Al2 As4 Si1 Zn1 (I-42m)
functional: ML-HSE06
estimated band gap: 1.96 eV

amorphous SiO2/HfO2 with an oxide layer of 75% Ge and 25% Mo
functional: ML-r2SCAN
remark: a learned potential made the glass; this method failed a lab check; the HfO2 is largely crystalline
threshold shift: -0.145 V

Cs3AlF6 (tricesium hexafluoroaluminate) (Fm-3m)
functional: ML-HSE06
estimated band gap: 8.47 eV

Ge1 Pd1 Sb1 (Pmn21), (110)-oriented surface
functional: an ML model of the study of adsorption in HSE06 (starting from r2SCAN's structures)
adsorption energy of CO by HSE06: -0.46 eV

Sr3Y2P4 (Cmcm), interstitial Y
functional: ML-HSE06
remark: further charges may be stable
transition level above valence band (+1/0): 0.88 eV

Be2P3O6Br (P21/m), (012) surface, from the bulk band edges
functional: ML-r2SCAN
ionization potential: 6.88 eV

amorphous Al60H40 at 1.872 g/cm³
functional: ML-r2SCAN+rVV10
remark: a learned potential made the glass
Young's modulus: 69 GPa

amorphous In2O3-SiO2-HfO2 (molar ratio 41.8:36.9:21.3)
functional: ML-r2SCAN+rVV10
remark: a learned potential made the glass
density: 6.13 g/cm³

Ba1 Ca1 P2 Pd2 (P-3m1)
functional: ML-r2SCAN
bulk modulus: 79 GPa

Ba3 Na1 Nb3 O21 Ti5 (Cmc21)
functional: ML-r2SCAN
mean lattice thermal conductivity with one isotope of each element at 300 K by the Boltzmann equation in r2SCAN: 1.85 W/(m K)

C3 N15 P6 Ti1 (P6122)
functional: ML-r2SCAN+rVV10
hole mass: 8.8 m_e

Ga4 P4 S1 Zn1 (R3m)
functional: ML-HSE06
estimated band gap: 2.38 eV